Predictions of a model fitted to DFT:

formula; symmetry; functional; predicted energy gap [eV]
Rb2NaVO4; P213; ML-HSE06 hybrid DFT; 5.65